| Crystal | Space group | System | Theory | Remark | Result |
|---|---|---|---|---|---|
| BaAcTcN4 | P21/m | (102) surface, from the bulk band edges | ML-r2SCAN | - | VBM depth below vacuum 3.7 eV |
| cubic PbTe (100)/trigonal Ge2As2Te5 (0001) heterostructure | - | - | ML-r2SCAN+rVV10 with HSE06 band edges | - | valence band offset Ev(PbTe) − Ev(Ge2As2Te5) 0.0 eV |
| In3SbTe2As6Pd8 (10-11) | P63/mmc | - | ML-r2SCAN | - | fluorine adsorption energy calculated with the r²SCAN functional -0.4 eV |
| Ta2C/BP (001) | - | - | ML-r2SCAN with HSE06 band edges | this method failed a lab check | φBn 0.9 eV |
| MnTeSbO6 | P42nm | - | ML-r2SCAN+U | - | conduction-band effective mass 0.4 m₀ |
| Ba3Lu on top of ZrO2 | - | - | ML-r2SCAN | a learned potential made the glass | rigid work of separation 3.3 J/m² |
| glassy SiSrTaOxNy (Si:Sr:Ta = 61:26:13, O:N = 65:35) | - | - | ML-HSE06 | a learned potential made the glass | estimated Eg including tail states 3.8 eV |
| B2As3S2 | P3 | - | ML-DD-r2SCANH with spin-orbit coupling | - | estimated band gap 1.7 eV |